Surrogate-model predictions

We ran surrogate r2SCAN+rVV10 on P63/mmc Ru(10-11) on I-42d CuGaSe2(101) (remark: this method failed a lab check: work of separation) and found that its interfacial work of separation is 2.32 J m⁻².
We ran surrogate r2SCAN+rVV10 on Cmcm ZrSi2(010) on P63/mmc Ru(10-10) and found that its interfacial work of separation is 5.34 J m⁻².